Estimates for ideal, clean interfaces

1. cubic GeTe(111)/cubic SrS(100) junction: surrogate r²SCAN+rVV10 work of separation 0.37 J/m²